Estimated by a model fitted to DFT

Task: estimate the ML-predicted HSE06 result for a complex of C at a Si site and an extra, interstitial Cr atom in orthorhombic Si2N2O.
Answer: complex binding energy for total charge 0 1.65 eV

Task: estimate the ML-estimated r2SCAN result for Si(i) in the +4 charge state in CaF2 [Fm-3m] (fluorite-type).
Answer: rate-limiting migration barrier 2.29 eV